Values estimated by a neural network for possibly hypothetical materials (not calculations):

[ML-r2SCAN] AsP (I4mm, #107), neutral phosphorus vacancy, P-rich: ΔEf = 1.16 eV
[ML-r2SCAN+rVV10] C₁₄H₁₆F₂O₂(010) (P-1, #2), from the bulk band edges: ionization energy = 5.58 eV